{"compound": "Zn₂Mg₂Hf₃Sr₂N₈(021)", "space_group": "#2", "method": "ML-r²SCAN", "ionization energy [eV]": 3.38}
{"compound": "MnTl₂SiTe₄(110)", "space_group": "#121", "method": "ML-r²SCAN+rVV10", "ionization energy [eV]": 4.50}
{"compound": "BiNbO4", "space_group": "Fmm2", "system": "(100) surface", "method": "ML-r²SCAN+U", "ionization energy [eV]": 7.11}
{"compound": "Ca2SeS", "space_group": "Pna21", "system": "(210) surface", "method": "ML-r²SCAN", "ionization energy [eV]": 5.16}
{"compound": "zinc antimonate (ZnSb₂O₆)", "space_group": "#15", "system": "(100) facet", "method": "ML-r²SCAN+U+rVV10", "ionization energy [eV]": 7.91}
{"compound": "NdRbSe2", "space_group": "R-3m", "system": "(0001) surface", "method": "ML-r²SCAN+rVV10", "remark": "4f levels left out", "ionization energy [eV]": 2.07}
{"compound": "Rb3KAt4", "space_group": "R-3m", "system": "(01-15) surface", "method": "ML-r²SCAN+rVV10", "ionization energy [eV]": 5.14}
{"compound": "InNaS₂(210)", "space_group": "#33", "method": "ML-r²SCAN+rVV10", "ionization energy [eV]": 5.73}
{"compound": "SrZnCoN2", "space_group": "C2/m", "system": "(20-1) surface", "method": "ML-r²SCAN", "ionization energy [eV]": 2.63}
{"compound": "Ba₅Si₂N₆(20-1)", "space_group": "#15", "method": "ML-r²SCAN", "ionization energy [eV]": 1.64}
{"compound": "AcLa₂Tl₃Te₆(021)", "space_group": "#12", "method": "ML-r²SCAN", "ionization energy [eV]": 4.68}
{"compound": "V₂Er₃Sm₃Rb₄O₁₆(101)", "space_group": "#11", "method": "ML-r²SCAN+D4", "remark": "4f levels left out", "ionization energy [eV]": 4.45}
{"compound": "zinc monouranate (ZnUO₄)", "space_group": "#65", "system": "(010) facet", "method": "ML-r²SCAN", "ionization energy [eV]": 7.31}
{"compound": "C₁₁H₁₃BrN₂O(001)", "space_group": "#4", "method": "ML-r²SCAN+rVV10", "ionization energy [eV]": 5.61}
{"compound": "RbF·H2O", "space_group": "Pmma", "system": "(001) surface", "method": "ML-r²SCAN", "ionization energy [eV]": 6.39}
{"compound": "Ca₁₃Rh₂Se₁₄(170)", "space_group": "#17", "method": "ML-r²SCAN+rVV10", "ionization energy [eV]": 3.93}
{"compound": "Mn₂Co₂PtO₈(015)", "space_group": "#44", "method": "ML-r²SCAN", "ionization energy [eV]": 5.77}
{"compound": "Li₄OBr₂(301)", "space_group": "#139", "method": "ML-r²SCAN+D4", "ionization energy [eV]": 5.60}
{"compound": "Cs2InAlSe4", "space_group": "C2/c", "system": "(11-1) surface", "method": "ML-r²SCAN+rVV10", "ionization energy [eV]": 4.41}
{"compound": "MnRhBr₅(10-2)", "space_group": "#14", "method": "ML-r²SCAN", "ionization energy [eV]": 6.51}
{"compound": "cadmium aluminum oxide (CdAl₂O₄)", "space_group": "#82", "system": "(100) facet", "method": "ML-r²SCAN+rVV10", "ionization energy [eV]": 6.97}
{"compound": "InScZnSe₄(001)", "space_group": "#11", "method": "ML-r²SCAN+rVV10", "ionization energy [eV]": 6.15}
{"compound": "CeRb₃P₂Se₈(110)", "space_group": "#14", "method": "ML-r²SCAN+rVV10", "ionization energy [eV]": 3.96}
{"compound": "Sn₂Sr₆GeAs₆(11-1)", "space_group": "#14", "method": "ML-r²SCAN", "ionization energy [eV]": 3.49}